Estimated by a model fitted to DFT

Q: What does ML-predicted r2SCAN+rVV10 give for K (100) [Im3̄m] grown on YMg (100) [Pm3̄m]?
A: The work of separation is 0.57 J/m².